Machine-learning estimates, not calculations

- cubic GaP (110) on cubic MgSe2 (110): ML-estimated r2SCAN+rVV10 work of separation 0.92 J m⁻²
- cubic BaNbO3 (110) on orthorhombic CaZrO3 (100): ML-estimated r2SCAN+rVV10 (remark: this method failed a lab check: work of separation) work of separation 2.97 J m⁻²
- hexagonal TiB2 (0001) on bcc Cs (110): ML-estimated r2SCAN+rVV10 work of separation 1.35 J m⁻²
- D03 LaMg3 (110) on hexagonal BaAgP (10-10): ML-estimated r2SCAN+rVV10 (remark: this method failed a lab check: work of separation) work of separation 1.2 J m⁻²
- cubic SrHg (110) on cubic ZnAl2O4 (100): ML-estimated r2SCAN+rVV10 (remark: this method failed a lab check: work of separation) work of separation 2.05 J m⁻²
- Pa-3 PdAs2(110) on Pm-3m TiRu(110): ML-estimated r2SCAN+rVV10 work of separation 3.24 J m⁻²
- Sr (111)/CoSi2 (110): ML-estimated r2SCAN+rVV10 (remark: this method has passed no lab check, and failed one on pairs that react) work of separation 2.11 J m⁻²
- orthorhombic FeSe2 (101) on cubic KMnF3 (100): ML-estimated r2SCAN+rVV10 work of separation 0.63 J m⁻²